Learned estimates of DFT results for possibly hypothetical materials (not simulated directly):

## As0.38Te0.55Se0.07 glass
ML-r2SCAN+rVV10 results
remark: a learned potential made the glass
E: 19 GPa

## amorphous Te75Ta25 oxide
ML-r2SCAN+rVV10 results
remark: a learned potential made the glass
E: 56 GPa

## amorphous Al55Hf22Sr14Cu9 oxide
ML-r2SCAN+rVV10 results
remark: a learned potential made the glass
E: 118 GPa

## Ge0.22As0.05Sb0.07Te0.66 glass
ML-r2SCAN+rVV10 results
remark: a learned potential made the glass
E: 21 GPa

## amorphous Ge15S80Se5
ML-r2SCAN+rVV10 results
remark: a learned potential made the glass
E: 11 GPa

## amorphous Si48Ti14Sn38
ML-r2SCAN+rVV10 results
remark: a learned potential made the glass
E: 73 GPa

## W–Al glass (75 at.% W and 25 at.% Al)
ML-r2SCAN results
remark: a learned potential made the glass; the modulus is about 15% above a fully relaxed glass's
E: 213 GPa

## amorphous H44Si35W21 at 1.970 g/cm³
ML-r2SCAN+rVV10 results
remark: a learned potential made the glass
E: 90 GPa

## Co0.81Ga0.12Fe0.07 glass
ML-r2SCAN results
remark: a learned potential made the glass; the modulus is about 15% above a fully relaxed glass's
E: 147 GPa

## Se0.88S0.12 glass
ML-r2SCAN+rVV10 results
remark: a learned potential made the glass
E: 11 GPa

## W0.43Ni0.09B0.48 glass
ML-r2SCAN results
remark: a learned potential made the glass; the modulus is about 15% above a fully relaxed glass's
E: 288 GPa

## Zr0.46Hf0.3Nb0.24O2.12 glass
ML-r2SCAN+rVV10 results
remark: a learned potential made the glass
E: 126 GPa

## amorphous Al82Co11Si7 oxynitride with 33% N
ML-r2SCAN+rVV10 results
remark: a learned potential made the glass
E: 178 GPa

## Ti0.26Se0.47S0.27 glass
ML-r2SCAN+rVV10 results
remark: a learned potential made the glass
E: 31 GPa

## Hf0.73Zr0.2Al0.07O1.965 glass
ML-r2SCAN+rVV10 results
remark: a learned potential made the glass
E: 149 GPa

## amorphous Sb34Se54Te12
ML-r2SCAN+rVV10 results
remark: a learned potential made the glass
E: 20 GPa